# Surrogate-model predictions for materials that may not exist (not calculations)

Within ML-r2SCAN with HSE06 band edges, Y on Ra's site in Ra6SnNb4O18 (space group R-3m) (remark: further charges may be stable) is found to have a trap level E_t − E_v (+1/0) of 3.9 eV.

O incorporated on the As sublattice (OAs) in Sr2Zn2As3 (space group C2/m, No. 12) was studied in ML-HSE (remark: further charges may be stable), where its trap level E_t − E_v (+1/0) equals 0.4 eV.

Within ML-DD-RSH-CAM, a F vacancy (VF) in cadmium fluoride (CdF2) (space group P42/mnm, No. 136) (remark: further charges may be stable) is found to have a trap level E_t − E_v (+1/0) of 7.1 eV.

Within ML-HSE, Ba incorporated on the Hg sublattice (BaHg) in HgRh2Se4 (space group Fd-3m, No. 227) (remark: further charges may be stable) is found to have a trap level E_t − E_v (+1/0) of 0.2 eV.

In on Pb's site in Pb2O(GeN2) (space group Pccn) was studied in ML-HSE (remark: further charges may be stable), where its trap level E_t − E_v (+1/0) equals 1.0 eV.

Nb incorporated on the Sn sublattice (NbSn) in Ag2ZnSnTe4 (space group I-4, No. 82) was studied in ML-r2SCAN+rVV10 with HSE06 band edges (remark: further charges may be stable), where its trap level E_t − E_v (+1/0) equals 0.3 eV.

Pb incorporated on the Bi sublattice (PbBi) in In4Sn6Bi9AuS26 (space group C2/m, No. 12) was studied in ML-HSE (remark: further charges may be stable), where its trap level E_t − E_v (+1/0) equals 0.2 eV.

Cl incorporated on the O sublattice (ClO) in SrAgAsO4 (space group Cmcm, No. 63) was studied in ML-HSE (remark: further charges may be stable), where its trap level E_t − E_v (+1/0) equals 2.2 eV.

Within ML-HSE, Cl incorporated on the O sublattice (ClO) in AlCr12Rh7O48 (space group R3, No. 146) (remark: further charges may be stable) is found to have a trap level E_t − E_v (+1/0) of 1.1 eV.

Within ML-HSE, the Cs self-interstitial (Cs_i) in CsAgUSe3 (space group Cmcm, No. 63) (remark: further charges may be stable) is found to have a trap level E_t − E_v (+1/0) of 1.6 eV.

Within ML-r2SCAN with HSE06 band edges, Ca incorporated on the Cu sublattice (CaCu) in copper niobium selenide (Cu3NbSe4) (space group P-43m, No. 215) (remark: further charges may be stable) is found to have a trap level E_t − E_v (+1/0) of 1.6 eV.

Within ML-r2SCAN with HSE06 band edges, Ta incorporated on the Zr sublattice (TaZr) in zirconium dioxide (ZrO2) (space group P21/c, No. 14) (remark: further charges may be stable) is found to have a trap level E_t − E_v (+1/0) of 4.4 eV.